The room-temperature ML-estimated linear expansion coefficient of ordered Hf$_{0.75}$Zr$_{0.25}$O$_2$ is 7.1 10⁻⁶/K.

The room-temperature ML-estimated linear expansion coefficient of CdSc$_2$O$_4$ [Fd$\bar{3}$m, #227] is 7.4 10⁻⁶/K.